# Values estimated by a neural network for possibly hypothetical materials

We ran ML-r2SCAN+rVV10 on a single Sr ↔ Lu site swap in orthorhombic SrLuCuSe2S (No. 63) (charge: 0) and found that its antisite pair formation energy (nearby sites) is 1.69 eV. We ran ML-DFT (r2SCAN) on a single Zr ↔ Sc site swap in rhombohedral Sc3Zr6C8 (No. 146) (charge: 0) and found that its antisite pair formation energy (nearby sites) is -0.21 eV. We ran ML-DFT (r2SCAN) on a single C ↔ H site swap in triclinic C11H15N5O3 (No. 2) (charge: 0) and found that its antisite pair formation energy (nearby sites) is 1.04 eV. When a single Ga ↔ Sc site swap in monoclinic ordered Sc0.125Ga0.875N (No. 8) (charge: 0) is calculated with ML-DFT (r2SCAN), the antisite pair formation energy (nearby sites) is -0.50 eV. We ran ML-r2SCAN+rVV10 on a single Al ↔ Sb site swap in orthorhombic Al2BiSb (No. 33) (charge: 0) and found that its antisite pair formation energy (nearby sites) is 1.67 eV. We ran ML-DFT (r2SCAN) on a single In ↔ Ir site swap in orthorhombic Y9In9Ir4 (No. 43) (charge: 0) and found that its antisite pair formation energy (nearby sites) is 1.12 eV. When Sc and Pd on each other's sites in LiScPd2 (Fm-3m) (charge: 0) is calculated with ML-DFT (r2SCAN), the antisite pair formation energy (nearby sites) is 2.03 eV. We ran ML-DFT (r2SCAN) on a single Ru ↔ Mn site swap in orthorhombic MnRuAs (No. 62) (charge: 0) and found that its antisite pair formation energy (nearby sites) is 1.38 eV. We ran ML-DFT (r2SCAN) on a single Fe ↔ Sb site swap in monoclinic FeSbSe (No. 14) (charge: 0) and found that its antisite pair formation energy (nearby sites) is 4.10 eV. We ran ML-DFT (r2SCAN) on P and Ag on each other's sites in Rb5AgP2 (P63/mmc) (charge: 0) and found that its antisite pair formation energy (nearby sites) is 1.04 eV. We ran ML-r2SCAN+rVV10 on a single Hg ↔ Cu site swap in tetragonal HgCuTe2 (No. 122) (charge: 0) and found that its antisite pair formation energy (nearby sites) is 0.12 eV. We ran ML-DFT (r2SCAN) on a single Y ↔ Ta site swap in weberite-type Y3TaO7 (No. 20) (charge: 0) and found that its antisite pair formation energy (nearby sites) is 1.63 eV. When S and Te on each other's sites in TeS (P1) (charge: 0) is calculated with ML-r2SCAN+rVV10, the antisite pair formation energy (nearby sites) is 0.01 eV. When a single La ↔ Cr site swap in orthorhombic La2CrO5 (No. 62) (charge: 0) is calculated with ML-r2SCAN+U, the antisite pair formation energy (nearby sites) is 3.64 eV. When Ga and V on each other's sites in VGa12 (Im-3) (charge: 0) is calculated with ML-DFT (r2SCAN), the antisite pair formation energy (nearby sites) is 1.94 eV. We ran ML-r2SCAN+rVV10 on a single Zn ↔ S site swap in hexagonal ZnS (No. 194) (charge: 0) and found that its antisite pair formation energy (nearby sites) is 5.48 eV.